Machine-learning estimates for possibly hypothetical materials.

compound; space group; functional; magnon band width [meV]
Cs2ZnMnF6; Fm-3m; ML-r2SCAN+U; 1.1